According to ML-r2SCAN, the amorphous SiO2/HfO2 interface modified by an oxide layer of 75 at.% V and 25 at.% Gd on a cation basis (remark: a learned potential made the glass; this method failed a lab check; the HfO2 is largely crystalline) has a threshold voltage shift ΔV_th of -0.240 V.